Rough figures, taken from calculations and perturbed at random

Formula & Symmetry & Case & Method & Remark & Result \\
\hline
wurtzite AlN & - & Li on the Al sublattice and a single Y atom replacing Al side by side & approximate HSE06 & - & neutral binding energy 0.35 eV \\
baddeleyite-type HfO2 & - & F on O's site next to a vacancy of O & approximate HSE06 & - & equilibrium binding energy at the conduction band's bottom 0.38 eV \\
monoclinic ZrO2 & P21/c & first-neighbour pair formed by one Al atom in place of a host Zr atom and Sc on the Zr sublattice & approximate HSE06 & - & reaction energy gain for Al_Zr(-1) + Sc_Zr(-1) → Al_Zr–Sc_Zr(-2) -0.14 eV \\
4H-SiC & P63mc & Be_Si substitution next to sulfur replacing a carbon atom & approximate HSE06 & - & binding energy of the complex formed via Be_Si(-1) + S_C(+2) → Be_Si–S_C(+1) 2.18 eV \\
α-Al2O3 & - & C_Al-Zn_Al pair & approximate HSE06 & - & thermodynamic +2/+1 level above the valence band 0.06 eV \\
bixbyite In2O3 & Ia-3 & In monovacancy paired with F on the O sublattice at nearest-neighbour distance & approximate HSE06 & the host may rearrange around F_O–v_In(+1) & binding energy (positive if they attract) (F_O(+1) + v_In(0) → F_O–v_In(+1)) 0.85 eV \\
silicon & - & vacant Si site beside a Sb_Si substitution & approximate HSE06 & the host may rearrange around v_Si(-2) & binding energy for Sb_Si(+1) + v_Si(-2) → Sb_Si–v_Si(-1) 1.8 eV \\
wurtzite GaN & - & substitutional Ge on the Ga sublattice paired with Si replacing a Ga atom & approximate HSE06 & - & pair binding energy for a Fermi level at the valence band's top -0.7 eV \\
α-quartz SiO2 & - & nearest-neighbor pair of a tin atom occupying a silicon site and tin substituting for silicon & approximate HSE06 & - & energy released by the reaction Sn_Si(0) + Sn_Si(0) → Sn_Si–Sn_Si(0) -0.46 eV \\
α-Ge & - & S_Ge substitutional defect and B occupying one Ge site on neighbouring sites & approximate HSE06 & - & binding energy with the Fermi level at the valence band's top 0.54 eV \\
InGaZnO4 & P2/m & interstitial Ag in charge state +2, ordered crystalline, unpaired electrons: 1 & approximate r2SCAN & In r2SCAN a form with the displaced host atom further from the guest, or the host further rearranged, lies up to 0.2 eV below the lowest compact form & migration barrier (along [0 1 0]) 0.67 eV \\
wurtzite ZnO & - & substitutional tin on the zinc sublattice beside a tin atom occupying a zinc site & approximate HSE06 & Sn_Zn–Sn_Zn(+4) may not be converged & location of ε(+4/+2) above the valence band edge 1.37 eV \\